Output of a DFT surrogate for real and hypothetical materials

When I replacing Te (I_Te) in ZnTe in F-43m is calculated with ML-r2SCAN+rVV10 with HSE06 band edges (remark: further charges may be stable), the transition level above valence band (+1/0) is 2.28 eV. When YPt2Al2 in I4/mmm is calculated with ML-r²SCAN, the formation energy is -1.20 eV per atom.